Estimates from a network trained on simulations for materials that may not exist (not calculations).

V3Sb5As2O25 in P2_1/c was studied in ML-r2SCAN, where its static dielectric constant equals 12.9.
amorphous Si0.56Y0.27La0.13Zr0.04O1.309N0.327 was studied in ML-r2SCAN+rVV10 (remark: a learned potential made the glass), where its modulus of elasticity in tension equals 101 GPa.
Within ML-r2SCAN with HSE06's shift, amorphous Si58B28Ca14 oxynitride with 58% N (remark: a learned potential made the glass; this method failed a lab check) is found to have an estimated optical gap E_opt from Tauc extrapolation of 4.89 eV.
Within ML-PBE0, C4H5BK2O7 in P2_12_12_1 is found to have a high-frequency dielectric constant of 2.18.
Ir(110)/single-layer ZrNCl was studied in ML-r2SCAN+rVV10, where its work of separation without relaxation equals 0.64 J/m^2.
a (001)-oriented TlZrF5 surface in P2_1/c (from the bulk band edges) was studied in ML-HSE06, where its VBM depth below vacuum equals 8.12 eV.
Within ML-BEEF-vdW, on RPBE's structures, a (001)-oriented Gd7LuB8O32 surface in Cm is found to have an adsorption energy ΔE_ads of OH calculated with the BEEF-vdW functional of 1.27 eV.
Within ML-r2SCAN+rVV10, neutral V_Br in La4AuBr5 in C2/m (at the Br-rich extreme) is found to have a formation energy of 3.86 eV.
Within ML-r2SCAN, Ba3Nb2O7 in I4/mmm is found to have a resistivity ρ at 300 K of 20.9 μΩ-cm.
ZrRh2 in P6_3/mmc was studied in ML-PBEsol, where its bulk modulus equals 218 GPa.
F on Se's site in Bi3InSn2Se8 in C2/m was studied in ML-HSE06 (remark: further charges may be stable), where its E(+1/0) - E_VBM equals 0.66 eV.
InAs5 in Pna21 was studied in ML-r2SCAN+rVV10, where its estimated E_gap equals 0.50 eV.
Within ML-r2SCAN with HSE06 band edges, 4H-SiC(0001) with an ErGa3 overlayer (remark: this method failed a lab check; 4f levels left out) is found to have an n-type SBH of 1.26 eV.
The (11-20) surface of CsInSiO4 in R3 was studied in ML-r2SCAN, where its VBM depth below vacuum equals 5.75 eV.
Ba5Sr15Sn4S24 in C2/m was studied in ML-r2SCAN, where its bulk modulus equals 48.2 GPa.
YHf4N5 in R-3m was studied in ML-HSE06, where its estimated E_gap equals 0.00 eV.
Within ML-r2SCAN, zinc tin trioxide in R-3 is found to have a conduction-band effective mass of 0.229 m_0.
Within ML-r2SCAN, amorphous Si96Ge4 oxide (remark: a learned potential made the glass) is found to have a static relative permittivity ε_r of 3.79.
monolayer GaS on PdBi2 was studied in ML-r2SCAN+rVV10 with HSE06 band edges (remark: this method failed a lab check), where its n-type SBH equals 0.38 eV.
an a-GeSiTe4/GaN gate stack was studied in ML-r2SCAN with hybrid band edges (remark: a learned potential made the glass; this method failed a lab check), where its CBO (GeSiTe4 relative to GaN) equals 0.87 eV.
Ba4Bi4Se11 in Pnnm was studied in ML-HSE06, where its estimated E_gap equals 1.38 eV.
Ga(010) bonded to YPO4(100) was studied in ML-r2SCAN+rVV10 with HSE06 band edges, where its n-type SBH equals 3.48 eV.
Within ML-r2SCAN+rVV10 with HSE06 band edges, F_i in barium hexafluoroantimonate in P-1 (remark: further charges may be stable) is found to have an acceptor ionization energy (0/-1) of 3.18 eV.
Within ML-r2SCAN+rVV10, Sc2In3SiSn2Te10 in P4mm is found to have a plasma frequency of 2.26 eV.
Within ML-DD-RSH-CAM, V_O in neodymium sesquioxide in Ia-3 (remark: further charges may be stable; 4f levels left out) is found to have an acceptor ionization energy (0/-1) of 5.87 eV.
CsCuAl3Si in P4/nmm was studied in ML-r2SCAN+rVV10, where its ΔH_f equals -0.12 eV/atom.
Within ML-r2SCAN, Mn19Pb4Ge10 in P-3m1 is found to have a bulk modulus of 65 GPa.
Within ML-r2SCAN, Ca2Au6Ge in P-3m1 is found to have a plasma frequency of 5.06 eV.
Within ML-r2SCAN, amorphous Co81Se12Pd7 (remark: a learned potential made the glass) is found to have a density of 8.70 g/cm³.
Within ML-r2SCAN+U, Bi2CrRhO6 in R3 is found to have an estimated E_gap of 1.32 eV.
Within ML-r2SCAN+rVV10, Cs2Mg3Al15Bi5Au3 in Pm is found to have a ΔH_f of -0.19 eV/atom.
Within ML-r2SCAN+U, one vanadium and one cesium atom with their lattice sites swapped in CsVF3 in P6_3mc (charge: 0) is found to have an energy cost of swapping two nearby atoms of 4.47 eV.